Surrogate-model predictions

ML-r2SCAN+rVV10 predicts that Pm-3m LaMg (110) grown on Pm-3n Mo₃Ga (110) has a separation work of 3 J m⁻². ML-r2SCAN+rVV10 predicts that Pnma strontium stannate (010) grown on I4₁/a barium tungstate (001) has a separation work of 1.3 J m⁻². ML-r2SCAN+rVV10 gives the rhenium (0001)–diniobium carbide (01−12) interface (remark: this method has passed no lab check, and failed one on pairs that react) an ideal work of separation (W_sep) of 4.1 J m⁻². ML-r2SCAN+rVV10 gives Fm-3m rhodium (111) grown on Pnma SrCaSn (100) (remark: this method failed a lab check: work of separation) a separation work of 2 J m⁻².